Estimates, from a fitted model

Columns: ML-estimated bulk modulus B [GPa]; ML-estimated hardness [GPa]; ML-estimated thermal conductivity κ [W/(cm K)]
Ti₀.₉Nb₀.₁Co₂Si (Fm3̄m, cubic) = 205 11 0.196
AuCr₄O₁₄Rb = 25.4 3.0 0.0176
O₇Sb₂Si (Pa3̄, cubic) = 118 10 0.088
Sn₀.₃Si₀.₇ = 76 6.6 0.253
Au₃Ga = 131 2.0 0.281
Al0.792Co6.32Cu0.008W0.88 (Pm-3m) = 207 4.4 0.220
Sr3Ga(BO3)3 = 88 6.1 0.0195
S₄Zn₃ = 66 2.7 0.0248
La₂Pt₉Se = 174 4.0 0.138
Cu(Bi19O29)2 = 57 3.2 0.0125
C₂Li₂MgO₆ = 70 3.3 0.0370
Ce₃HMn₃O₁₁ = 163 10 0.0307
Cu₃O₇Sr₂Y = 118 6.8 0.065
Ir₂Sb₂ScTa (Pmn2₁, orthorhombic) = 159 7.3 0.060
Ge₂HO₆Rh = 103 10 0.057
GdNO3 = 77 3.1 0.0205